Within ML-r2SCAN, Sc<sub>3</sub>Zr<sub>2</sub>MnN<sub>6</sub> (C2/m, No. 12) is found to have a spectral reflectance R(λ) at 650 nm of 41.6 %.

BaPdSn2Si (I4mm) was studied in ML-r2SCAN, where its spectral reflectance R(λ) at 650 nm equals 50.8 %.

Ba<sub>2</sub>Zn<sub>4</sub>CuAs<sub>3</sub> (P2/c, No. 13) was studied in ML-r2SCAN, where its spectral reflectance R(λ) at 650 nm equals 42.6 %.

Sc2HfNi3 (Cmmm) was studied in ML-r2SCAN, where its spectral reflectance R(λ) at 650 nm equals 38.8 %.

Within ML-r2SCAN, Zr<sub>3</sub>Zn<sub>2</sub> (P4/mmm, No. 123) is found to have a spectral reflectance R(λ) at 650 nm of 55.1 %.

Mg<sub>3</sub>Pt<sub>4</sub>B<sub>3</sub> (I-43d, No. 220) was studied in ML-r2SCAN, where its spectral reflectance R(λ) at 650 nm equals 52.8 %.

Within ML-r2SCAN, Re<sub>2</sub>NbGa (Pmma, No. 51) is found to have a spectral reflectance R(λ) at 650 nm of 54.9 %.

Within ML-r2SCAN, PtGeS<sub>2</sub> (R-3m, No. 166) is found to have a spectral reflectance R(λ) at 650 nm of 44.6 %.

Zr<sub>5</sub>P (P-62m, No. 189) was studied in ML-r2SCAN, where its spectral reflectance R(λ) at 650 nm equals 60.0 %.

Within ML-r2SCAN, CaPd<sub>8</sub> (I4/mmm, No. 139) is found to have a spectral reflectance R(λ) at 650 nm of 65.5 %.

La<sub>2</sub>PtAuAl<sub>6</sub> (P4mm, No. 99) was studied in ML-r2SCAN, where its spectral reflectance R(λ) at 650 nm equals 58.6 %.

Within ML-r2SCAN, Dy2La2Mn3 (C2/m) is found to have a spectral reflectance R(λ) at 650 nm of 57.4 %.

V<sub>2</sub>MnHIr<sub>2</sub>Al<sub>2</sub> (P-4m2, No. 115) was studied in ML-r2SCAN, where its spectral reflectance R(λ) at 650 nm equals 49.9 %.

Within ML-r2SCAN+rVV10, SrPtBi3 (Pmn21) is found to have a spectral reflectance R(λ) at 650 nm of 54.8 %.

Within ML-r2SCAN, GaPd<sub>5</sub> (Cmmm, No. 65) is found to have a spectral reflectance R(λ) at 650 nm of 67.3 %.

Within ML-r2SCAN, Zr<sub>3</sub>MnIr<sub>2</sub>Ga<sub>3</sub> (P-62m, No. 189) is found to have a spectral reflectance R(λ) at 650 nm of 50.8 %.

SrPtSi (P2<sub>1</sub>3, No. 198) was studied in ML-r2SCAN, where its spectral reflectance R(λ) at 650 nm equals 47.4 %.

BaLa<sub>2</sub>As<sub>3</sub>Rh (Pnma, No. 62) was studied in ML-r2SCAN, where its spectral reflectance R(λ) at 650 nm equals 38.2 %.

Y<sub>2</sub>Co<sub>4</sub>GeSi<sub>3</sub> (P-4m2, No. 115) was studied in ML-r2SCAN, where its spectral reflectance R(λ) at 650 nm equals 50.6 %.

Within ML-r2SCAN, YRu (P2<sub>1</sub>2<sub>1</sub>2<sub>1</sub>, No. 19) is found to have a spectral reflectance R(λ) at 650 nm of 57.4 %.

LaAl<sub>5</sub> (P6/mmm, No. 191) was studied in ML-r2SCAN, where its spectral reflectance R(λ) at 650 nm equals 71.6 %.

Sr<sub>4</sub>In<sub>4</sub>Si<sub>3</sub>Ge<sub>3</sub> (R-3m, No. 166) was studied in ML-r2SCAN, where its spectral reflectance R(λ) at 650 nm equals 48.7 %.

Mn<sub>12</sub>Nb<sub>3</sub>Zn<sub>3</sub>Cu<sub>4</sub>Sn<sub>3</sub> (F-43m, No. 216) was studied in ML-r2SCAN, where its spectral reflectance R(λ) at 650 nm equals 56.4 %.

Within ML-r2SCAN+rVV10, Nb<sub>5</sub>Se<sub>2</sub>S<sub>2</sub> (P4<sub>2</sub>/n, No. 86) is found to have a spectral reflectance R(λ) at 650 nm of 54.8 %.

Within ML-r2SCAN, Mg2ScZn (Pmma) is found to have a spectral reflectance R(λ) at 650 nm of 63.1 %.

Within ML-r2SCAN, Ba<sub>3</sub>Fe<sub>4</sub>In<sub>2</sub> (C2/m, No. 12) is found to have a spectral reflectance R(λ) at 650 nm of 48.3 %.

Within ML-r2SCAN, HfTaIn<sub>2</sub>Si<sub>4</sub> (P4mm, No. 99) is found to have a spectral reflectance R(λ) at 650 nm of 55.8 %.

Within ML-r2SCAN, SrTi<sub>21</sub>ZnGe<sub>5</sub>Au (I-4m2, No. 119) is found to have a spectral reflectance R(λ) at 650 nm of 56.5 %.

Mo4ZnGe (R32) was studied in ML-r2SCAN, where its spectral reflectance R(λ) at 650 nm equals 58.1 %.

Ta<sub>6</sub>AgGa (Pm-3, No. 200) was studied in ML-r2SCAN, where its spectral reflectance R(λ) at 650 nm equals 61.6 %.

Sn2Al3Ge2 (C2/m) was studied in ML-r2SCAN, where its spectral reflectance R(λ) at 650 nm equals 61.1 %.

Within ML-r2SCAN, Hf<sub>2</sub>InGaIr<sub>5</sub>Pt<sub>5</sub> (P4/mmm, No. 123) is found to have a spectral reflectance R(λ) at 650 nm of 55.6 %.